# Approximate values from a learned model (not simulated directly)

We ran ML-r²SCAN on the ReFe–amorphous zirconia interface (remark: a learned potential made the glass; this method failed a lab check) and found that its effective work function is 4.32 eV. When MgBe2(010) (Cmmm) is calculated with ML-RPBE, the adsorption energy of H by RPBE is -0.22 eV. When a neutral missing Ir atom in SiGe5Ir3Rh3 (I4) (Ir-rich) is calculated with ML-r²SCAN, the formation energy is 1.35 eV. When the dilute limit of Ag doping in palladium is calculated with ML-r²SCAN, the heat of solution from its element is -0.01 eV. When Ni4AgRh (P4/mmm) is calculated with ML-r²SCAN, the formation energy is 0.11 eV/atom. When an amorphous Tb0.9Ba0.1O1.45/Ga2AsP gate stack is calculated with ML-r2SCAN with hybrid band edges (remark: a learned potential made the glass; this method failed a lab check; 4f levels left out), the electron barrier is 1.21 eV. We ran ML-r2SCAN+rVV10 on La3RuSb (Cmc21) and found that its shear modulus is 20.0 GPa. We ran ML-r2SCAN+rVV10 on amorphous Ta55S22Se23 (remark: a learned potential made the glass) and found that its Young's modulus is 98 GPa. When osmium (0001) deposited on zirconium nitride (110) (rock salt type) is calculated with ML-r2SCAN+rVV10 (remark: this method failed a lab check), the work of separation is 3.99 J/m². We ran ML-r2SCAN+rVV10 on a-As61Ge10Te29 (remark: a learned potential made the glass) and found that its formation energy is 0.11 eV/atom. When HfBr (R-3m) is calculated with ML-r2SCAN+D4, the bulk modulus is 35.5 GPa. When Li on Sr's site in SrSeO3 (P21/m) is calculated with ML-DD-RSH-CAM (remark: further charges may be stable), the transition level above valence band (0/-1) is 1.62 eV. We ran ML-r²SCAN on CaPtSn2 (Cmcm) and found that its resistivity at 300 K is 21.4 μΩ cm. When C7H5AlN2O2 (P-1) is calculated with ML-r2SCAN+rVV10, the hole mass is 6.1 m_e. When CaAl4Se7 (Pmn21) (temperature: 300) is calculated with ML-r2SCAN+rVV10, the mean lattice thermal conductivity with one isotope of each element at 300 K by the Boltzmann equation in r2SCAN is 0.79 W/(m K). We ran an ML model of a dielectric-dependent hybrid + spin-orbit coupling on the silver tantalate/Ba0.5Sr0.5TiO3 heterojunction, coherently strained to (001)-oriented PrScO3 (remark: this method failed a lab check) and found that its hole barrier from the first layer into the second is 0.23 eV.